# Values estimated by a neural network

At the ML-r²SCAN level, celsian-type BaAl2Ge2O8 shows a sub-bandgap reflectance of 0.0574.

At the ML-HSE level, Be2Ge2SbTe4 (space group P213) shows a sub-bandgap reflectance of 0.334.

According to ML-HSE, MgNi(SO4)2 (space group C2/m) has a sub-bandgap reflectance of 0.0567.

According to ML-HSE, Ca3La5Nb2Sb6O24 (space group Cm) has a sub-bandgap reflectance of 0.139.

According to ML-HSE, Mg3Ta4O12F2 (space group R-3m) has a sub-bandgap reflectance of 0.101.

At the ML-r²SCAN level, LaP3O9 (space group P2_1/m) shows a sub-bandgap reflectance of 0.0567.

According to ML-HSE, CaNb2NiAs2O12 (space group P2_1/c) has a sub-bandgap reflectance of 0.115.

According to ML-PBEsol+U, Sc2CuRuO6 (scandium copper ruthenium oxide) (space group C2/m) has a sub-bandgap reflectance of 0.223.